Provenance: each value below was estimated by a machine-learned model emulating the named method, and none was calculated or measured. Some random noise has been added.

Estimated relaxed separation work (lower of the values for leaving the impurity on the film or on the substrate) for Ag(111) in contact with C49-type TiSi2(001) across an interface containing B at 9.1 atoms per nm² (remark: not checked against measurements) (ML-estimated r2SCAN): about 1.36 J/m2.
If ML-estimated r2SCAN+rVV10 is used for the Na(110)/rock salt-type TaN(001) junction incorporating 0.56 ML of B (remark: this method has passed no lab check, and failed one on pairs that react), the resulting relaxed separation energy per unit area is 1.73 J/m².
The ML-estimated r2SCAN functional places the relaxed interfacial work of separation for the Sc(0001)/CrB-type VB(111) interface with 5.7 atoms of Cl per square nanometre (remark: not checked against measurements) at 2.1 J/m².
Here the relaxed interfacial work of separation for Sn(100) on V-ended 211 MAX-type V2AlC(0001) with O at a coverage of 0.50 ML where the two meet (remark: not checked against measurements) is given by ML-estimated r2SCAN as 1.4 J/m2.
The relaxed work of adhesion obtained with ML-estimated r2SCAN+rVV10 for the In(101)-on-Ta2C(0001) (anti-CdI2 structure) interface carrying a sheet density of 8.0e14 P atoms per cm² (remark: this method has passed no lab check, and failed one on pairs that react) is 1.27 J/m².
For the interface between In(101) and ScPO4(100) (zircon structure) containing S impurities at 1.3e15 cm⁻² (remark: not checked against measurements), the work of separation after relaxation expected from ML-estimated r2SCAN is 0.2 J/m².
Result for an overlayer of Re(0001) on TiC(110) (rock salt structure) with H impurities at 1.1e15 cm⁻² at the buried interface (remark: not checked against measurements), ML-estimated r2SCAN level, impurity-modified work of separation: about 3.2 J/m².
This section concerns Be(0001)/KBr(110) (rock salt structure) with 2.8 atoms/nm² of Cr between film and substrate (remark: this method failed a lab check: a work of adhesion's change between two substrates), whose separation energy per unit area (after relaxation, impurity kept on the side that minimizes the energy) in ML-estimated r2SCAN+rVV10 is 0.57 J/m2.
Based on ML-estimated r2SCAN, the interfacial work of separation for an interface holding 14.2 atoms of H per square nanometre between Zn(0001) and molybdenum disilicide-type MoSi2(110) (remark: not checked against measurements) is estimated at 0.6 J/m2.
According to ML-estimated r2SCAN+rVV10, the relaxed separation work (lower of the values for leaving the impurity on the film or on the substrate) for Cu(111) in contact with B-ended aluminium diboride-type TaB2(0001) across an interface containing 13.5 atoms of Si per square nanometre (remark: this method has passed no lab check, and failed one on pairs that react) equals 1.70 J/m².
Turning to TiN(001)/fluorite-type SrF2(110) with 4.3e14 N atoms per square centimetre between film and substrate (remark: this method failed a lab check: a work of adhesion's change between two substrates), the ML-estimated r2SCAN+rVV10 impurity-modified work of separation amounts to 0.6 J/m².
Applied to an overlayer of Au(001) on Al-ended Nb2AlC(0001) (211 MAX structure) with F at 0.42 monolayer coverage at the buried interface (remark: this method has passed no lab check, and failed one on pairs that react), ML-estimated r2SCAN+rVV10 gives the relaxed work of separation (cost per unit area of detaching the film, with the impurity on the more favourable face) as 2.1 J/m².
Going by ML-estimated r2SCAN, the relaxed work of separation (impurity left on the energetically preferred surface) for Ir(001) on Na2O(111) (antifluorite structure) with F at a dose of 1.1e15 cm^-2 trapped beneath the film (remark: not checked against measurements) should be about 1.20 J/m2.
[ML-estimated r2SCAN+rVV10] The impurity-modified work of separation for a film of Pb(111) on Nb-ended NbB2(0001) (aluminium diboride structure) with 0.43 ML of Mn at the interface (remark: this method has passed no lab check, and failed one on pairs that react) is 3.1 J/m².
The ML-estimated r2SCAN+rVV10 number for the relaxed interfacial work of separation of the Ti(0001)/rock salt-type ScN(001) boundary decorated with F impurities at 4.0e14 cm⁻² (remark: this method failed its lab check) is 2.18 J/m2.
